Surrogate-model predictions

ferroelectric orthorhombic HfO2, lanthanum at the hafnium position neighboring niobium at the hafnium position (La_Hf–Nb_Hf)
functional: estimated HSE06 hybrid DFT
remark: shallow levels aren't counted
(-1/-2) defect level above the top of the valence band: 4.67 eV

bixbyite In2O3, molybdenum at the indium position neighboring the iron interstitial (Mo_In–Fe_i)
functional: ML-estimated HSE06 hybrid DFT
remark: shallow levels aren't counted
(+5/+4) defect level above the top of the valence band: 1.01 eV

cubic MgO [#225], calcium at the magnesium position neighboring the iron interstitial (Ca_Mg–Fe_i)
functional: estimated HSE06 hybrid DFT
remark: shallow levels aren't counted
(+1/0) defect level above the top of the valence band: 4.75 eV

4H-SiC [#186], zirconium at the silicon position neighboring a carbon vacancy (Zr_Si–V_C)
functional: ML-HSE06 hybrid DFT
remark: shallow levels aren't counted
(+2/+1) defect level above the top of the valence band: 0.88 eV

monoclinic ordered Hf0.5Zr0.5O2 [#7], nitrogen at the oxygen position neighboring zinc at the zirconium position (N_O–Zn_Zr), an ordered alloy
functional: ML-HSE06 hybrid DFT
remark: shallow levels aren't counted
(+1/-1) defect level above the top of the valence band: 2.45 eV

cubic C [#227], titanium on a lattice site neighboring the carbon self-interstitial (Ti_C–C_i)
functional: ML-predicted HSE06 hybrid DFT
remark: shallow levels aren't counted
(-1/-2) defect level above the top of the valence band: 4.74 eV

α-Al2O3 [R-3c], vacancy of Al next to interstitial O
functional: ML-estimated HSE06 hybrid DFT
remark: shallow levels aren't counted
(0/-1) defect level above the top of the valence band: 1.45 eV

diamond cubic Si [Fd-3m], Ag on Si's site next to interstitial Fe
functional: ML-estimated HSE06 hybrid DFT
remark: shallow levels aren't counted
(+1/0) defect level above the top of the valence band: 0.53 eV

monoclinic Ga2O3, scandium at the gallium position neighboring a gallium vacancy (Sc_Ga–V_Ga)
functional: estimated HSE06 hybrid DFT
remark: shallow levels aren't counted
(0/-1) defect level above the top of the valence band: 1.32 eV

β-Si3N4 [#176], tellurium at the nitrogen position neighboring titanium at the silicon position (Te_N–Ti_Si)
functional: surrogate HSE06 hybrid DFT
remark: shallow levels aren't counted
(0/-1) defect level above the top of the valence band: 4.42 eV

w-AlN, calcium at the aluminum position neighboring cadmium at the aluminum position (Ca_Al–Cd_Al)
functional: ML-predicted HSE06 hybrid DFT
remark: shallow levels aren't counted
(-1/-2) defect level above the top of the valence band: 1.86 eV

zincite (ZnO), iron at the zinc position neighboring titanium at the zinc position (Fe_Zn–Ti_Zn)
functional: ML-estimated HSE06 hybrid DFT
remark: shallow levels aren't counted
(+3/+2) defect level above the top of the valence band: 0.81 eV

zinc-blende GaAs [F-43m], Mo on Ga's site next to Ti on Ga's site
functional: ML-HSE06 hybrid DFT
remark: shallow levels aren't counted
(0/-1) defect level above the top of the valence band: 1.23 eV

monoclinic ZrO2, barium at the zirconium position neighboring germanium at the zirconium position (Ba_Zr–Ge_Zr)
functional: ML-HSE06 hybrid DFT
remark: shallow levels aren't counted
(0/-2) defect level above the top of the valence band: 1.85 eV